{"compound": "ordered In0.5GaAl0.5O3", "space_group": "C2/c, #15", "method": "ML-HSE06", "predicted bandgap [eV]": 3.8}
{"compound": "Cu3Au(111) on Al2O3(0001) (corundum structure)", "method": "ML-r²SCAN+rVV10 with HSE06 band edges", "Φ_Bn [eV]": 5.3}
{"compound": "junction between KTa0.25Nb0.75O3 and Ba0.5Ca0.5Zr0.25Hf0.75O3 grown on Sr0.5Ca0.5ZrO3(001)", "method": "an ML model of a dielectric-dependent hybrid + spin-orbit coupling", "remark": "this method failed a lab check", "CBO (Ba0.5Ca0.5Zr0.25Hf0.75O3 − KTa0.25Nb0.75O3) [eV]": 2.5}
{"compound": "P63/mmc ScAl3C3(10-10) contacted by P4/mmm MnPt(001)", "method": "ML-r²SCAN+rVV10 with HSE06 band edges", "remark": "this method failed a lab check", "Φ_Bn [eV]": 0.4}
{"compound": "CIF3", "space_group": "Cmce, #64", "method": "ML-r2SCAN", "ion-clamped dielectric constant (r²SCAN)": 2.5}
{"compound": "Cu2InBS4", "space_group": "I-4", "method": "ML-r2SCAN", "ε_s": 10}
{"compound": "DyCa2H9S6O26(110)", "space_group": "Pmc21, #26", "system": "from the bulk band edges", "method": "ML-HSE06", "remark": "4f levels left out", "ionization energy [eV]": 8.9}
{"compound": "TiFe on Ge(111)", "method": "ML-r²SCAN with HSE06 band edges", "remark": "this method failed a lab check", "Φ_Bn [eV]": 0.5}